Estimates for ideal, clean interfaces

Q: What does ML-estimated r2SCAN+rVV10 give for Bi$_2$Ir$_2$O$_7$(100) (Fd$\bar{3}$m) on top of Na$_4$OI$_2$(001) (I4/mmm) (remark: this method failed a lab check: work of separation)?
A: The work of separation is 0.29 J/m2.

Q: What does ML-estimated r2SCAN+rVV10 give for V$_3$B$_2$(100) (P4/mbm) on top of ZnCN$_2$(100) (I$\bar{4}$2d) (remark: this method failed a lab check: work of separation)?
A: The work of separation is 1.97 J/m2.

Task: estimate the ML-estimated r2SCAN+rVV10 result for NbRh$_3$(110) (Pm$\bar{3}$m) on top of HfIr$_3$(100) (Pm$\bar{3}$m).
Answer: work of separation 5.88 J/m2

Task: estimate the ML-estimated r2SCAN+rVV10 result for LaZn(110) (Pm$\bar{3}$m) on top of Nb$_3$S$_4$(10$\bar{1}$0) (P6$_3$/m).
Answer: work of separation 1.83 J/m2

Task: estimate the ML-estimated r2SCAN+rVV10 result for AgCoO$_2$(0001) (P6$_3$/mmc) on top of CuGaSe$_2$(103) (I$\bar{4}$2d).
Answer: work of separation 1.44 J/m2

Q: What does ML-estimated r2SCAN+rVV10 give for ScPt$_3$(100) (Pm$\bar{3}$m) on top of YPtSb(110) (F$\bar{4}$3m) (remark: this method failed a lab check: work of separation)?
A: The work of separation is 2.97 J/m2.

Q: What does ML-estimated r2SCAN+rVV10 give for CaI$_2$(0001) (P$\bar{3}$m1) on top of Cs$_2$TeBr$_6$(111) (Fm$\bar{3}$m)?
A: The work of separation is 0.17 J/m2.

Task: estimate the ML-estimated r2SCAN+rVV10 result for P63/mmc Mg(10-10) on R-3m Pt2Te3(0001).
Answer: work of separation 0.83 J/m2

Task: estimate the ML-estimated r2SCAN+rVV10 result for SnO$_2$(100) (P4$_2$/mnm) on top of KErS$_2$(10$\bar{1}$1) (R$\bar{3}$m).
Answer: work of separation 0.53 J/m2

Task: estimate the ML-estimated r2SCAN+rVV10 result for ZrRh$_3$(111) (Pm$\bar{3}$m) on top of Ag(100) (Fm$\bar{3}$m).
Answer: work of separation 2.93 J/m2

Task: estimate the ML-estimated r2SCAN+rVV10 result for Al(111) (Fm$\bar{3}$m) on top of Na$_2$Te(110) (Fm$\bar{3}$m) (remark: this method failed a lab check: work of separation).
Answer: work of separation 0.48 J/m2

Q: What does ML-estimated r2SCAN+rVV10 give for Ru$_5$Si$_3$(110) (Pbam) on top of Tm(0001) (P6$_3$/mmc)?
A: The work of separation is 4.34 J/m2.

Task: estimate the ML-estimated r2SCAN+rVV10 result for Ibam Ti6Ge5(110) on Pm-3m VRh3(110).
Answer: work of separation 4.34 J/m2

Task: estimate the ML-estimated r2SCAN+rVV10 result for Bi$_2$Sn$_2$O$_7$(110) (Fd$\bar{3}$m) on top of GaP(110) (F$\bar{4}$3m).
Answer: work of separation 0.91 J/m2

Task: estimate the ML-estimated r2SCAN+rVV10 result for a Pd(001) coating on rock salt-type NaF(001) (remark: this method failed a lab check: a work of adhesion's change between two substrates).
Answer: work of separation 0.46 J/m2

Q: What does ML-estimated r2SCAN+rVV10 give for Bi(0001) (R$\bar{3}$m) on top of LaMg(110) (Pm$\bar{3}$m)?
A: The work of separation is 1.22 J/m2.

Q: What does ML-estimated r2SCAN+rVV10 give for Pm-3m LaMg(110) on R-3m Pt3Te4(0001)?
A: The work of separation is 1.68 J/m2.

Task: estimate the ML-estimated r2SCAN+rVV10 result for W(110) (Im$\bar{3}$m) on top of Zr$_2$InN(0001) (P6$_3$/mmc).
Answer: work of separation 5.09 J/m2

Q: What does ML-estimated r2SCAN+rVV10 give for Fm-3m ThP(100) on Fm-3m SrO(100) (remark: this method failed a lab check: work of separation)?
A: The work of separation is 0.68 J/m2.

Q: What does ML-estimated r2SCAN+rVV10 give for BaCu$_4$S$_3$(010) (Cmcm) on top of Ca$_2$Ge(001) (Pnma)?
A: The work of separation is 1.01 J/m2.

Task: estimate the ML-estimated r2SCAN+rVV10 result for WB(001) (I4$_1$/amd) on top of CoGa$_3$(001) (P4$_2$/mnm).
Answer: work of separation 3.45 J/m2

Q: What does ML-estimated r2SCAN+rVV10 give for Ag(111) (Fm$\bar{3}$m) on top of Y$_4$C$_5$(010) (Pbam)?
A: The work of separation is 1.87 J/m2.

Task: estimate the ML-estimated r2SCAN+rVV10 result for Pm-3n V3Si(100) on Fm-3m BaS(100) (remark: this method failed a lab check: work of separation).
Answer: work of separation 1.8 J/m2

Task: estimate the ML-estimated r2SCAN+rVV10 result for CaGeN$_2$(110) (I$\bar{4}$2d) on top of KNdTe$_2$(0001) (R$\bar{3}$m).
Answer: work of separation 0.39 J/m2

Task: estimate the ML-estimated r2SCAN+rVV10 result for MgB$_7$(011) (Imma) on top of CuRhO$_2$(10$\bar{1}$4) (R$\bar{3}$m).
Answer: work of separation 3.6 J/m2

Task: estimate the ML-estimated r2SCAN+rVV10 result for Pmc21 AlInN2(010) [wurtzite (10-10)] on P-3m1 HfSe2(0001).
Answer: work of separation 0.49 J/m2

Task: estimate the ML-estimated r2SCAN+rVV10 result for PtSn(10$\bar{1}$0) (P6$_3$/mmc) on top of CrSb(0001) (P6$_3$/mmc).
Answer: work of separation 1.73 J/m2

Task: estimate the ML-estimated r2SCAN+rVV10 result for Cmcm CaSO4(100) on P3121 BiPO4(10-10).
Answer: work of separation 0.97 J/m2

Q: What does ML-estimated r2SCAN+rVV10 give for Ru(10$\bar{1}$0) (P6$_3$/mmc) on top of Ag$_2$BaS$_2$(10$\bar{1}$1) (P$\bar{3}$m1) (remark: this method failed a lab check: work of separation)?
A: The work of separation is 1.92 J/m2.

Task: estimate the ML-estimated r2SCAN+rVV10 result for Yb(111) (Fm$\bar{3}$m) on top of Sn(100) (I4$_1$/amd).
Answer: work of separation 1.88 J/m2

Task: estimate the ML-estimated r2SCAN+rVV10 result for MoS$_2$(0001) (R3m) on top of SnO$_2$(110) (P4$_2$/mnm).
Answer: work of separation 0.38 J/m2

Task: estimate the ML-estimated r2SCAN+rVV10 result for I4/mmm Pt2Si(100) on Pm-3m FeNi3(110).
Answer: work of separation 3.53 J/m2